Machine-learning estimates, not calculations

SrP (10-10) [P-62m]/SrZrO3 (001) [Pnma] | estimated r2SCAN+rVV10 | W_sep 1.42 J/m²
LaB6 (111) [Pm-3m]/SnSe (010) [Cmcm] | estimated r2SCAN+rVV10 (remark: this method failed a lab check: work of separation) | W_sep 0.61 J/m²